Surrogate-model predictions

| crystal | case | method | binding energy with the Fermi level at the host's own trapped hole's level [eV] |
|---|---|---|---|
| monoclinic HfO2 | single Na interstitial paired with an interstitial Cu atom at nearest-neighbour distance | surrogate HSE06 | -0.42 |